Surrogate-model predictions

ZrO2 (P42/nmc), mobile interstitial Mn with charge +3, tetragonal by surrogate r2SCAN => migration barrier 2.11 eV
SiC, mobile interstitial He with charge +2, 4H by estimated r2SCAN => migration energy 1.96 eV